Estimated by a model fitted to DFT

monoclinic HfO₂, (N_O–Sc_Hf) defect complex
functional: ML-predicted HSE06 hybrid DFT
binding energy (positive if they attract) (N_O(+5) + Sc_Hf(0) → N_O–Sc_Hf(+5)): 1.49 eV

zinc-blende GaP, (Re_Ga–S_P) defect complex
functional: estimated HSE06 hybrid DFT
binding energy (positive if they attract) (Re_Ga(-1) + S_P(+1) → Re_Ga–S_P(0)): 0.83 eV

cubic MgO [No. 225], diffusion of interstitial tin, rock-salt, q = 0
functional: ML-estimated r2SCAN meta-GGA
migration barrier: 0.68 eV

cubic Cu₂O [No. 224], diffusion of interstitial gold, cuprite, q = +1
functional: ML-estimated HSE06 hybrid DFT
migration barrier: 0.49 eV